Estimates, from a fitted model

Columns: ML-estimated energy gap [eV]; ML-estimated formation energy [eV/atom]
Sn2SbS1.86Se0.14I3 = 1.60 -0.40
hexagonal In1.87Ga1.13Si0.001N3 [#186] = 1.58 -0.30
lithium cadmium arsenide LiCdAs = 0.60 -0.55
GaInSbP = 1.01 -0.28
Sr2ZnRuO6 = 1.21 -2.14
strontium calcium europium telluride Sr5Ca0.8Eu0.2Te6 = 3.09 -1.96
Ni0.2Co0.8O = 3.03 -1.28
In2Li2OTe3 = 1.49 -0.97
copper cadmium chloride Cu0.3Cd0.7Cl2 = 3.23 -1.15
tetragonal K1.2Tl0.8InGaTe4 [#140] = 1.22 -0.64
aluminum gallium nitride Al0.79Ga0.21N = 5.29 -1.46
cesium rubidium chloride Cs0.9Rb0.1Cl = 7.96 -2.29
calcium barium bismuth arsenide Ca2.94Ba0.06BiAs = 0.82 -1.14
zinc cadmium oxide Zn0.98Cd0.02O = 3.15 -1.79
CsGaZnO3 = 4.26 -2.02
Pb0.9Ta0.1PS3 = 2.32 -0.50
orthorhombic CsAsS2 [#61] = 2.61 -0.77
cesium lutetium zinc selenide CsLuZnSe3 = 2.56 -1.59
Ho3Mn2Sb3S0.42O13.58 = 2.89 -2.56
Bi2Gd0.94Pr0.06O4Cl = 2.33 -2.17
thallium cobalt bromide Tl3CoBr5 = 2.76 -0.83
NbISe2O7 = 2.88 -1.43
Na3MoClO3.2Se0.8 = 3.71 -1.94
In0.45Ga0.55Se = 1.18 -0.61
rubidium potassium lead bromide Rb3.61K0.39PbBr6 = 3.70 -1.69
Ba0.99Y0.01SnO3 = 3.30 -2.59
LiAlSi2Se6 = 3.11 -0.87
aluminum indium nitride Al0.9In0.1N = 4.96 -1.47
Sn0.2Ge0.8Se = 1.01 -0.32
K5PO4Cl2 = 5.58 -2.33
NiC2O2N2 = 3.43 -0.49
LaKSiO4 = 6.84 -3.31